A fitted model's guesses for real and hypothetical materials.

[an ML model of the study of a defect (r2SCAN, against HSE06's band edges)] NaB₃ [No. 127], substitutional Mg on the Na site (Mg_Na) (remark: further charges may be stable): defect's formation energy in mid-gap, under the growth that favours it = 1.1 eV
[ML-r2SCAN+rVV10 with HSE06 band edges] Ba₂P₂Se₆ [No. 14], substitutional Cl on the Se site (Cl_Se), growth conditions giving the lowest defect formation energy (remark: further charges may be stable): formation energy with Fermi level in mid gap = 1.3 eV
[ML-r2SCAN+rVV10 with HSE06 band edges] Sr3Sn2P4 [P21/c], S on P's site, in the growth that favours it most (remark: further charges may be stable): formation energy with Fermi level in mid gap = 0.7 eV
[ML-r2SCAN with HSE06 band edges] Al4C3 [R-3m], Ga on Al's site, in the growth that favours it most (remark: further charges may be stable): formation energy with Fermi level in mid gap = 0.7 eV
[ML-r2SCAN with HSE06 band edges] Ga₁₆CdHg₇O₃₂ [No. 215], O vacancy defect (Vac_O), growth conditions giving the lowest defect formation energy (remark: further charges may be stable): formation energy with Fermi level in mid gap = 0.0 eV
[an ML model of the study of a defect (r2SCAN, against HSE06's band edges)] ZnCdGe₂P₄ [No. 82], substitutional Cu on the Ge site (Cu_Ge) (remark: further charges may be stable): defect's formation energy in mid-gap, under the growth that favours it = 1.5 eV
[ML-r2SCAN+rVV10 with HSE06 band edges] AgCsO [No. 139], substitutional F on the O site (F_O), growth conditions giving the lowest defect formation energy (remark: further charges may be stable): formation energy with Fermi level in mid gap = 2.2 eV
[an ML model of the study of a defect (r2SCAN, against HSE06's band edges)] Cu₄Si₄As₄SeS₃ [No. 6], H interstitial defect (Hᵢ) (remark: further charges may be stable): defect's formation energy in mid-gap, under the growth that favours it = 1.5 eV
[an ML model of the study of a defect (r2SCAN, against HSE06's band edges)] B₂AsP [No. 115], H interstitial defect (Hᵢ) (remark: further charges may be stable): defect's formation energy in mid-gap, under the growth that favours it = 3.1 eV
[ML-r2SCAN with HSE06 band edges] ZnCu₂GeS₄ [No. 31], substitutional Au on the Cu site (Au_Cu), growth conditions giving the lowest defect formation energy (remark: further charges may be stable): formation energy with Fermi level in mid gap = 0.6 eV
[ML-r2SCAN+rVV10 with HSE06 band edges] SnCdV₂Te₄ [No. 121], Te vacancy defect (Va_Te), growth conditions giving the lowest defect formation energy (remark: further charges may be stable): formation energy with Fermi level in mid gap = 2.2 eV
[an ML model of the study of a defect (r2SCAN, against HSE06's band edges)] Ga₂ZnSrS₅ [No. 8], Li interstitial defect (Liᵢ) (remark: further charges may be stable): defect's formation energy in mid-gap, under the growth that favours it = 0.3 eV